NbMn4Ga (F-43m); ML-DFT (r2SCAN); Re(ε) at 633 nm: -4.1
Zr5ScNi2SnBRh (P4/mmm); ML-DFT (r2SCAN); Re(ε) at 633 nm: 1.2
Hf-Au-Pd compound HfAu5Pd2 (I4/mmm); ML-DFT (r2SCAN); Re(ε) at 633 nm: -2.0
Sc5BiTe4 (I4/mmm); ML-r2SCAN+rVV10; Re(ε) at 633 nm: 3.5
Ba-Sr-Pd-In compound BaSrPd2In4 (Amm2); ML-DFT (r2SCAN); Re(ε) at 633 nm: -1.6
Ti3NiRh2InB2 (Amm2); ML-DFT (r2SCAN); Re(ε) at 633 nm: 5.5
La-Ag-Al-Sn compound La2AgAl3Sn4 (P4mm); ML-DFT (r2SCAN); Re(ε) at 633 nm: -4.7
yttrium scandium arsenide Y2ScAs3 (Pm); ML-DFT (r2SCAN); Re(ε) at 633 nm: 9.1
SrTiInGeAu6 (R-3m); ML-DFT (r2SCAN); Re(ε) at 633 nm: -5.3
yttrium nickel aluminum germanide YNiAl4Ge2 (R-3m); ML-DFT (r2SCAN); Re(ε) at 633 nm: 10.3
hafnium arsenide Hf3As5 (P4/mmm); ML-DFT (r2SCAN); Re(ε) at 633 nm: 4.7
Y4IrTi2 (R-3m); ML-DFT (r2SCAN); Re(ε) at 633 nm: -2.1